Task: estimate the ML-r²SCAN result for amorphous SiO2/HfO2 with an oxide layer of 75% Cs and 25% V (remark: a learned potential made the glass; this method failed a lab check; the HfO2 is largely crystalline).
Answer: threshold shift -1.718 V

Q: What does ML-r²SCAN give for the amorphous SiO2/HfO2 interface modified by a layer of tin oxide (remark: a learned potential made the glass; this method failed a lab check; the HfO2 is largely crystalline)?
A: The threshold shift is -0.016 V.

Task: estimate the ML-r²SCAN result for the amorphous SiO2/HfO2 interface modified by an oxide layer of 75 at.% Pm and 25 at.% Sn on a cation basis (remark: a learned potential made the glass; this method failed a lab check; the HfO2 is largely crystalline).
Answer: threshold shift -0.437 V

Task: estimate the ML-r²SCAN result for amorphous SiO2/HfO2 with an oxide layer of 75% Zr and 25% Ti (remark: a learned potential made the glass; this method failed a lab check; the HfO2 is largely crystalline).
Answer: threshold shift -0.063 V

Q: What does ML-r²SCAN give for amorphous SiO2/HfO2 with an oxide layer of 75% Li and 25% Ba (remark: a learned potential made the glass; this method failed a lab check; the HfO2 is largely crystalline)?
A: The threshold shift is -1.066 V.

Task: estimate the ML-r²SCAN result for the amorphous SiO2/HfO2 interface modified by an oxide layer of 75 at.% W and 25 at.% U on a cation basis (remark: a learned potential made the glass; this method failed a lab check; the HfO2 is largely crystalline).
Answer: threshold shift -0.231 V

Task: estimate the ML-r²SCAN result for amorphous SiO2/HfO2 with an oxide layer of 50% Al and 50% Gd (remark: a learned potential made the glass; this method failed a lab check; the HfO2 is largely crystalline).
Answer: threshold shift -0.207 V

Task: estimate the ML-r²SCAN result for the amorphous SiO2/HfO2 interface modified by an oxide layer of 75 at.% Ba and 25 at.% Tm on a cation basis (remark: a learned potential made the glass; this method failed a lab check; the HfO2 is largely crystalline).
Answer: threshold shift -1.136 V

Task: estimate the ML-r²SCAN result for amorphous SiO2/HfO2 with an oxide layer of 75% Al and 25% In (remark: a learned potential made the glass; this method failed a lab check; the HfO2 is largely crystalline).
Answer: threshold shift 0.093 V

Task: estimate the ML-r²SCAN result for amorphous SiO2/HfO2 with an oxide layer of 50% Sc and 50% Y (remark: a learned potential made the glass; this method failed a lab check; the HfO2 is largely crystalline).
Answer: threshold shift -0.261 V

Task: estimate the ML-r²SCAN result for amorphous SiO2/HfO2 with an oxide layer of 50% V and 50% W (remark: a learned potential made the glass; this method failed a lab check; the HfO2 is largely crystalline).
Answer: threshold shift -0.216 V

Task: estimate the ML-r²SCAN result for the amorphous SiO2/HfO2 interface modified by an oxide layer of 75 at.% Ho and 25 at.% Sn on a cation basis (remark: a learned potential made the glass; this method failed a lab check; the HfO2 is largely crystalline).
Answer: threshold shift -0.283 V

Q: What does ML-r²SCAN give for the amorphous SiO2/HfO2 interface modified by an oxide layer of 75 at.% W and 25 at.% Dy on a cation basis (remark: a learned potential made the glass; this method failed a lab check; the HfO2 is largely crystalline)?
A: The threshold shift is -0.201 V.

Task: estimate the ML-r²SCAN result for the amorphous SiO2/HfO2 interface with 3.6×10¹⁴ bismuth atoms per cm² added as an oxide layer (remark: a learned potential made the glass; this method failed a lab check; the HfO2 is largely crystalline).
Answer: threshold shift -0.719 V

Q: What does ML-r²SCAN give for amorphous SiO2/HfO2 with an oxide layer of 50% Nb and 50% P (remark: a learned potential made the glass; this method failed a lab check; the HfO2 is largely crystalline)?
A: The threshold shift is -0.383 V.

Task: estimate the ML-r²SCAN result for the amorphous SiO2/HfO2 interface modified by an oxide layer of 50 at.% Sn and 50 at.% Sr on a cation basis (remark: a learned potential made the glass; this method failed a lab check; the HfO2 is largely crystalline).
Answer: threshold shift -0.634 V

Task: estimate the ML-r²SCAN result for the amorphous SiO2/HfO2 interface modified by an oxide layer of 75 at.% Ga and 25 at.% C on a cation basis (remark: a learned potential made the glass; this method failed a lab check; the HfO2 is largely crystalline).
Answer: threshold shift 0.055 V

Q: What does ML-r²SCAN give for the amorphous SiO2/HfO2 interface modified by an oxide layer of 75 at.% Na and 25 at.% P on a cation basis (remark: a learned potential made the glass; this method failed a lab check; the HfO2 is largely crystalline)?
A: The threshold shift is -1.279 V.

Q: What does ML-r²SCAN give for the amorphous SiO2/HfO2 interface modified by an oxide layer of 50 at.% Dy and 50 at.% Ge on a cation basis (remark: a learned potential made the glass; this method failed a lab check; the HfO2 is largely crystalline)?
A: The threshold shift is -0.199 V.

Task: estimate the ML-r²SCAN result for the amorphous SiO2/HfO2 interface modified by an oxide layer of 75 at.% Sr and 25 at.% Sc on a cation basis (remark: a learned potential made the glass; this method failed a lab check; the HfO2 is largely crystalline).
Answer: threshold shift -0.958 V

Q: What does ML-r²SCAN give for amorphous SiO2/HfO2 with an oxide layer of 75% Y and 25% Sm (remark: a learned potential made the glass; this method failed a lab check; the HfO2 is largely crystalline)?
A: The threshold shift is -0.420 V.

Task: estimate the ML-r²SCAN result for the amorphous SiO2/HfO2 interface modified by an oxide layer of 75 at.% V and 25 at.% Sn on a cation basis (remark: a learned potential made the glass; this method failed a lab check; the HfO2 is largely crystalline).
Answer: threshold shift -0.178 V

Q: What does ML-r²SCAN give for the amorphous SiO2/HfO2 interface modified by an oxide layer of 75 at.% W and 25 at.% Zr on a cation basis (remark: a learned potential made the glass; this method failed a lab check; the HfO2 is largely crystalline)?
A: The threshold shift is -0.177 V.